Surrogate-model predictions

ML-predicted r2SCAN+rVV10 predicts that MnIr(112) on a ZrTe₂(0001) substrate has an interfacial work of separation of 1.38 J/m2.
ML-predicted r2SCAN+rVV10 gives the Ga₂O₃(112̄0) (corundum type)/Ca(001) interface (remark: this method failed a lab check: a work of adhesion's change between two substrates) an interfacial work of separation of 2.45 J/m2.
ML-predicted r2SCAN+rVV10 predicts that I4/mcm Zr2Si(001) on P4/mmm CoPt(001) has an interfacial work of separation of 4.43 J/m2.
ML-predicted r2SCAN+rVV10 predicts that F-43m GaP(110) on Pca21 Bi2MoO6(120) has an interfacial work of separation of 0.98 J/m2.
ML-predicted r2SCAN+rVV10 gives AgCuS(100) on a Rb₂P₃(111) substrate an interfacial work of separation of 0.58 J/m2.
ML-predicted r2SCAN+rVV10 gives Ni₃Se₂(011̄2) on a MgSc₂S₄(110) substrate (remark: this method failed a lab check: work of separation) an interfacial work of separation of 1.03 J/m2.
ML-predicted r2SCAN+rVV10 gives Pm-3m TbMg(110) on F-43m BAs(110) (remark: this method failed a lab check: work of separation) an interfacial work of separation of 2.34 J/m2.
ML-predicted r2SCAN+rVV10 predicts that the Si₃N₄(101̄0) (β-silicon nitride type)/Be(0001) interface (remark: this method failed its lab check) has an interfacial work of separation of 2.07 J/m2.
ML-predicted r2SCAN+rVV10 gives Pm-3m HoMg(100) on Fd-3m TiW(110) [bcc (110)] an interfacial work of separation of 2.91 J/m2.
ML-predicted r2SCAN+rVV10 gives MoB₂(011̄2) on a TiSe₂(0001) substrate an interfacial work of separation of 1.4 J/m2.
ML-predicted r2SCAN+rVV10 gives Zn₂SnO₄(101) [spinel (111)] on a LaYO₃(110) substrate an interfacial work of separation of 1.96 J/m2.
ML-predicted r2SCAN+rVV10 predicts that InGaN₂(100) [wurtzite (11-20)] on an AlNbO₄(001) substrate has an interfacial work of separation of 0.96 J/m2.
ML-predicted r2SCAN+rVV10 gives Sc₂O₃(110) on a SnSe₂(0001) substrate an interfacial work of separation of 0.46 J/m2.
ML-predicted r2SCAN+rVV10 predicts that ZnSe(110) on a CuBSe₂(101) substrate has an interfacial work of separation of 0.65 J/m2.
ML-predicted r2SCAN+rVV10 predicts that the β-NaFeO2-type LiGaO₂(100)/Pt(111) interface (remark: this method failed a lab check: a work of adhesion's change between two substrates) has an interfacial work of separation of 2 J/m2.
ML-predicted r2SCAN+rVV10 predicts that YGa₂(101̄1) on a NdGa₂(0001) substrate has an interfacial work of separation of 2.18 J/m2.
ML-predicted r2SCAN+rVV10 gives the rutile-type OsO₂(110)/Sn(100) interface (remark: this method has passed no lab check, and failed one on pairs that react) an interfacial work of separation of 1.79 J/m2.
ML-predicted r2SCAN+rVV10 predicts that I-42m Ag2BaGeS4(100) on Pmn21 AgCd2GaS4(010) has an interfacial work of separation of 0.58 J/m2.
ML-predicted r2SCAN+rVV10 gives Im-3m Na(110) on Pm-3m MgAu(100) an interfacial work of separation of 1.58 J/m2.
ML-predicted r2SCAN+rVV10 predicts that CsF(110) on a KZnF₃(100) substrate has an interfacial work of separation of 0.64 J/m2.
ML-predicted r2SCAN+rVV10 predicts that TiN(100) on a MgCu₂(111) substrate has an interfacial work of separation of 1.8 J/m2.
ML-predicted r2SCAN+rVV10 gives TiAl(001) on an IrGe(011) substrate an interfacial work of separation of 4.2 J/m2.
ML-predicted r2SCAN+rVV10 gives Pnma Ni2Ge(101) on Fm-3m Pd(100) an interfacial work of separation of 3.65 J/m2.
ML-predicted r2SCAN+rVV10 predicts that Pd₇Se₂(001) on a Ni₂In₃(101̄0) substrate has an interfacial work of separation of 2.6 J/m2.